1. GdSb2O4I (#123): ML-DFT (r2SCAN) mean κ_lat at 300 K with no phonon–isotope scattering (r2SCAN phonon BTE) 5.6 W m⁻¹ K⁻¹
2. BaZn4Ga2 (#65): ML-DFT (PBEsol) compression modulus 58 GPa
3. single-layer GaS/Td-WTe2: ML-r2SCAN+rVV10 unrelaxed work of adhesion 0.24 J m⁻²
4. elemental bismuth (#12), Si in dilute solid solution: ML-r2SCAN+rVV10 impurity solution energy relative to its pure element 1.05 eV
5. KCaHgCl5 (#15), (0 1 0) face, from the bulk band edges: ML-hybrid DFT (HSE06) valence band maximum below the vacuum level 7.92 eV
6. SrAcTcSb4 (#12): ML-DFT (r2SCAN) estimated E_gap 0.00 eV
7. cubic MgAg(111) on tetragonal NiF2(100): ML-r2SCAN+rVV10 (remark: this method failed a lab check) work of separation 1.29 J m⁻²
8. amorphous Mg0.8Ba0.2O deposited on GaN: ML-r2SCAN with hybrid band edges (remark: a learned potential made the glass; this method failed a lab check) conduction-band offset ΔEc (Mg0.8Ba0.2O1 relative to GaN) 1.20 eV